Estimates, from a fitted model

For each compound: ML-estimated volume per atom [Å³/atom]; ML-estimated enthalpy of formation [eV atom⁻¹]
Rb4SiSb6 | 39.2 -0.39
MnSbAgO5 | 11.98 -1.43
Na3Co2GdO6 | 11.08 -2.03
Sr0.96Ba0.04Mg2FeP3O12 | 11.86 -2.80
MgSiO | 14.07 -1.81
FeGdSbO | 18.44 -1.75
LiC4O3N2H4Br | 11.81 -0.66
H6C8BrN2O4F3 | 11.36 -0.56